Values estimated by a neural network for possibly hypothetical materials (not simulated directly).

crystal & symmetry & case & method & remark & result \\
\hline
In$_8$Rh$_8$RuNi$_7$Mg$_8$ & F-43m & - & ML-DFT (r2SCAN) & - & bulk modulus 137 GPa \\
AlIn$_3$P$_4$ & P-43m & - & ML-DFT (r2SCAN) & - & static dielectric constant 11.7 \\
Nb(110) on GaPO4(01−12) (berlinite structure) & - & - & ML-r2SCAN+rVV10 & this method failed a lab check & work of separation 2.21 J/m² \\
I4/mcm SrS2(100) on P2/c LuTaO4(010) & - & - & ML-r2SCAN+rVV10 with HSE06 band edges & - & valence offset (film less substrate) 3.98 eV \\
BaPO3F & P21/c & - & ML-DFT (r2SCAN) & without LO-TO splitting & highest zone-center phonon 1188 cm⁻¹ \\
non-crystalline Zr$_{0.54}$Hf$_{0.29}$Al$_{0.17}$O$_{1.915}$ & - & - & ML-r2SCAN with HSE06's shift & a learned potential made the glass; this method failed a lab check & estimated Tauc gap 5.24 eV \\
Ga-doped Al at 400 K & - & - & ML-DFT (r2SCAN) & - & free energy of segregation to grain boundaries -0.24 eV \\
Ag$_2$Ti$_5$C$_3$ & R-3m & - & ML-DFT (r2SCAN) & - & plasma frequency 3.01 eV \\
tetragonal ZrO$_2$(001) on top of Ca$_4$P$_2$O(001) & - & - & ML-r2SCAN+rVV10 with HSE06 band edges & - & valence offset (film less substrate) -3.83 eV \\
Ta$_2$AsO$_6$F & Imma & - & ML-DFT (r2SCAN) & - & estimated band gap 2.29 eV \\
Ba2N2S & C2/c & - & ML-hybrid DFT (HSE06) & - & electronic permittivity 5.77 \\
ZrBr2 & P63/mmc & (0001) surface & ML-r2SCAN+rVV10 & - & ionization energy 3.90 eV \\